A fitted model's guesses for possibly hypothetical materials.

ML-r²SCAN run on Pd₂GaS₃ (space group Cc, #9), (021) facet finished: surface formation energy = 0.6 J m-2
ML-r2SCAN+rVV10 run on Cu (space group R-3m), (01-18) surface finished: surface formation energy = 2.0 J m-2
ML-r²SCAN run on Zr₂InGe₃ (space group C222, #21), (311) facet finished: surface formation energy = 1.3 J m-2
ML-r²SCAN run on AgCu₃Hf₂O₆ (space group Pca2₁, #29), (010) facet finished: surface formation energy = 0.8 J m-2
ML-r²SCAN run on LiCuB₂Se₄ (space group I4̄, #82), (100) facet finished: surface formation energy = 0.5 J m-2
ML-r²SCAN run on Er7Ta2Mo3Se6O15 (space group C2/c), (30-1) surface finished: surface formation energy = 1.1 J m-2
ML-r²SCAN run on ordered Mg₃As₁.₅P₀.₅ (space group P4₂/nmc, #137), (101) facet finished: surface formation energy = 0.7 J m-2
ML-r2SCAN+rVV10 run on GaS₂ (space group Pnnm, #58), (130) facet finished: surface formation energy = 0.3 J m-2
ML-r²SCAN run on Ru₂Fe₂₁B₆ (space group Fm3̄m, #225), (111) facet finished: surface formation energy = 2.5 J m-2
ML-r²SCAN run on CuAuGa₂Al₂ (space group R3̄m, #166), (011̄2) facet finished: surface formation energy = 1.1 J m-2
ML-r²SCAN run on BaNd₂ZrN₄ (space group Fmm2, #42), (131) facet finished: surface formation energy = 1.0 J m-2
ML-r2SCAN+rVV10 run on CdIn₆Te₄ (space group P1̄, #2), (010) facet finished: surface formation energy = 0.4 J m-2
ML-r²SCAN run on W₂Zn₅ (space group P4/mbm, #127), (201) facet finished: surface formation energy = 1.8 J m-2
ML-r²SCAN run on Ba₄Ir₉O₂₇ (space group P3̄m1, #164), (0001) facet finished: surface formation energy = 0.6 J m-2
ML-r²SCAN run on cobalt distannide (CoSn₂) (space group I4/mcm, #140), (101) facet finished: surface formation energy = 0.7 J m-2
ML-r²SCAN run on MgZr₂AlCu₄P₄Au₂ (space group P3m1, #156), (112̄0) facet finished: surface formation energy = 1.1 J m-2
ML-r²SCAN run on Ca15SnGe16O48 (space group Cm), (010) surface finished: surface formation energy = 1.2 J m-2
ML-r²SCAN run on Li₄Po₂O (space group P4/nmm, #129), (113) facet finished: surface formation energy = 0.3 J m-2
ML-r²SCAN run on LiCdAs (space group Pbca, #61), (001) facet finished: surface formation energy = 0.5 J m-2
ML-r²SCAN run on Ca₅ThHf₄O₁₅ (space group R3c, #161), (011̄5) facet finished: surface formation energy = 1.4 J m-2
ML-RPBE run on Ir₄ZnGa (space group Pnma, #62), (201) facet finished: surface formation energy = 1.5 J m-2
ML-r2SCAN+rVV10 run on ordered CaTe₀.₂₅Se₀.₇₅ (space group R3m, #160), (0001) facet finished: surface formation energy = 0.5 J m-2
ML-r²SCAN run on TaC3 (space group P-6m2), (10-11) surface finished: surface formation energy = 1.7 J m-2
ML-r²SCAN run on Ir₂O₃F (space group C2/m, #12), (010) facet finished: surface formation energy = 1.2 J m-2
ML-r²SCAN run on ordered In₀.₂₅Ga₀.₇₅P (space group Cm, #8), (111̄) facet finished: surface formation energy = 0.8 J m-2
ML-r²SCAN run on Nb₂Pd₃Ga (space group P6₃/mmc, #194), (101̄0) facet finished: surface formation energy = 2.0 J m-2
ML-r²SCAN run on ScHfRh₂ (space group I4/mmm, #139), (001) facet finished: surface formation energy = 2.0 J m-2
ML-r2SCAN+rVV10 run on Sr₂BeSb₂ (space group Pmmn, #59), (101) facet finished: surface formation energy = 0.7 J m-2
ML-GGA-PBEsol run on Sc₃Al (space group I4/mmm, #139), (111) facet finished: surface formation energy = 1.5 J m-2
ML-r²SCAN run on LaYGa₂Al₂ (space group P3̄m1, #164), (011̄2) facet finished: surface formation energy = 1.2 J m-2
ML-r²SCAN run on TiAl₂ (space group P6₃/mmc, #194), (213̄0) facet finished: surface formation energy = 1.7 J m-2
ML-r²SCAN run on Zr₃Rh₄ (space group R3̄, #148), (145̄0) facet finished: surface formation energy = 1.8 J m-2